Estimates for ideal, clean interfaces

Formula	Theory	Remark	Ideal work of separation [J m-2]
Pbcn Rh2S3(010) on Fd-3m MgRh2O4(110)	ML-r²SCAN+rVV10	-	2.18
Cmc21 MoP2(010) on Fm-3m Na2Se(111)	ML-r²SCAN+rVV10	this method failed a lab check: work of separation	0.31